Estimated by a model fitted to DFT

compound  functional  interface separation energy [J/m²]
cubic Pt(100)/tetragonal Pt3Ge(101) stack  ML-estimated r2SCAN+rVV10  3.7